Estimates, from a fitted model

compound | ML-estimated bandgap [eV]
CrHg3Te4S2 = 0.69
Cs0.88Rb0.12GaS2 = 3.80
K0.8Na0.2H = 4.71
LiCdVO4 = 3.18
ZnLaPS = 1.29
Sn3As4 = 0.58
MnS0.7Se0.3 = 2.91
AgVK2Te4 = 0.85
SrSiHgS4 = 3.23
tetragonal WK3O4F [No. 129] = 5.02
AgGa5S8 = 2.89
W5Dy2O13 = 0.91
ZnGa2SiSe6 = 2.70
BaLi2Se2 = 3.31
GdKGeO4 = 5.24
FeSrMo3O8 = 0.85
C0.6Si2.4N4 = 5.46
TiNF = 2.06
ZnTl2SiTe4 = 1.03
Nb2ScSO5 = 1.93
MgK8S5 = 2.90
CrCoO2 = 2.36
K6PS5F = 3.36
Fe3CuCs2I8 = 2.20
Na3ZnSb0.8As0.2Se4 = 2.08
YbAsS4 = 1.91
Sr3Si2Te2Se5 = 2.17
MgCs2Si3Se8 = 2.90
YGa3Sc4O12 = 5.30
monoclinic Cd3Rb2Ge2S8 [No. 5] = 2.95
Ba3Ho1.9Er0.1P4S16 = 3.29
CuDyO2 = 3.44